Every entry in this file is a machine-learned estimate of what the listed functional would return, not a calculated or measured result. Some random noise has been added.

ML-predicted HSE06 | a pair of adjacent defects in bulk 2H-MoS2 comprising Te substituting for S and one C atom in place of a host S atom | binding energy (energy released when two neutral defects form a neutral pair) | about 0.60 eV
Estimated binding energy (separated minus paired, all defects neutral) for the V_B defect directly beside Zn on the B sublattice in bulk hexagonal BN (ML-predicted HSE06): about 3.3 eV.
For a pair of adjacent defects in rutile SnO2 comprising Cl at an interstitial site and the vanadium interstitial, the neutral complex binding energy expected from ML-predicted HSE06 is about 3.3 eV.
The neutral-state binding energy obtained with ML-predicted HSE06 for the product of interstitial N falling into the Ca monovacancy in CaF2 is 4.50 eV.
The ML-predicted HSE06 value of the binding energy (cost of moving the two defects far apart, all species neutral) for a complex of the Cl interstitial and a single Co atom replacing Ga at nearest-neighbour separation in zinc-blende GaP is 0.5 eV.
Note on the Mn_i defect in the first coordination shell of Be at a site normally held by Mo in MoS2 (P63/mmc): defect binding energy (pair and separate parts all uncharged, positive means bound) with ML-predicted HSE06 is 3.2 eV.
ML-predicted HSE06 predicts the binding energy (cost of moving the two defects far apart, all species neutral) for the nearest-neighbour pair of one Cd atom in place of a host Ti atom and an extra N atom between lattice sites in SrTiO3 to be 1.1 eV.
Turning to an extra Cl atom between lattice sites and an extra vanadium atom between lattice sites side by side in bulk 2H-WSe2, the ML-predicted HSE06 pair binding energy (neutral charge states, negative if unbound) amounts to 2.0 eV.
